Estimates, from a fitted model

ML-estimated thermal conductivity [W m⁻¹ K⁻¹]:
In<sub>2</sub>P<sub>6</sub>Tb<sub>5</sub>, 2.86
Sr<sub>2</sub>TeH<sub>3</sub>I<sub>5</sub>, 0.62
ZnO0.99S0.01, 30.1
Na<sub>2</sub>AgBiBr<sub>6</sub>, 0.287
FeSiS<sub>3</sub>, 2.99
Ho<sub>2</sub>Fe<sub>12</sub>As<sub>7</sub>, 2.86
Al<sub>0.85</sub>In<sub>0.15</sub>As, 13.7
EuOSbSe2, 1.22
CsNi<sub>2</sub>As<sub>2</sub>, 10.8
CaSm<sub>2</sub>Sb<sub>2</sub>, 3.91
Zr0.77Nb0.23NiSb, 5.7
MgO<sub>4</sub>SiSr, 2.31
RbInTe2, 0.94
Cd8Ge3Te6Se2S3, 0.55
Pd2CuFeO3S, 6.2
KY(MoO<sub>4</sub>)<sub>2</sub>, 3.06
Cu<sub>2</sub>SeS<sub>3</sub>, 11.9
Ca<sub>4</sub>LuMg<sub>2</sub>B<sub>5</sub>O<sub>15</sub>, 2.43
LiLu(SO<sub>4</sub>)<sub>2</sub>, 2.58
Sc<sub>0.56</sub>Yb<sub>1.44</sub>Si<sub>2</sub>O<sub>7</sub>, 3.89
Ba<sub>12</sub>Ta<sub>9</sub>O<sub>20</sub>F<sub>29</sub>, 1.70
Zn1.7Pt0.3, 38.3
SrGaAlSe4, 1.19
TmFeNi, 11.2
ZrFeP, 8.9
MgSnAs<sub>2</sub>, 5.6
NaCaF<sub>3</sub>, 3.66
Ca<sub>2.88</sub>Fe<sub>0.09</sub>Mn<sub>0.0075</sub>Ni<sub>0.0225</sub>Al<sub>2</sub>Si<sub>3</sub>O<sub>12</sub>, 6.8
TlLaMnO4, 2.94
CoCrAs, 3.57
In<sub>4</sub>Ni<sub>2</sub>SnMnS<sub>10</sub>, 1.21
PtCr<sub>2</sub>S<sub>4</sub>, 3.45